Predictions of a model fitted to DFT for known or invented materials (not first-principles results).

compound	theory	remark	low-frequency dielectric constant
amorphous Ge15In12Se55Te18	ML-r2SCAN	a learned potential made the glass	15.1
amorphous Pd52Ge23Ti14Ba11 oxide	ML-r2SCAN	a learned potential made the glass	14.2
a-Ge46Te23Se18As13	ML-r2SCAN	a learned potential made the glass	23.7
amorphous Al71Si29 oxynitride with 32% N	ML-r2SCAN	a learned potential made the glass	8.4
amorphous B27Zr39Ni34 at 2.970 g/cm³	ML-r2SCAN	a learned potential made the glass	17.6
a-Se87Sb8S5	ML-r2SCAN	a learned potential made the glass	10.3
a-As37Sb34Se29	ML-r2SCAN	a learned potential made the glass	26.4
amorphous La37Al33Si30 oxide	ML-r2SCAN	a learned potential made the glass	12.8
a-Te45Ag35Si20	ML-r2SCAN	a learned potential made the glass	20.4
a-Ta2O5-BaO-La2O3 (23 mol% BaO and 9.7 mol% La2O3, balance Ta2O5)	ML-r2SCAN	a learned potential made the glass	18.2
a-Se72Cu17Te11	ML-r2SCAN	a learned potential made the glass	14.3
a-HfO2-Lu2O3 (molar ratio 80.2:19.8)	ML-r2SCAN	a learned potential made the glass	17.7
a-ZnO-Ga2O3-B2O3 (molar ratio 80.2:15.6:4.2)	ML-r2SCAN	a learned potential made the glass	11.6
Si21.8Mg20.1O47.1N11 glass	ML-r2SCAN	a learned potential made the glass	7.9
a-As41Zr38Bi21	ML-r2SCAN	a learned potential made the glass	23.2
amorphous Al51Mg33Zr16 oxide	ML-r2SCAN	a learned potential made the glass	11.3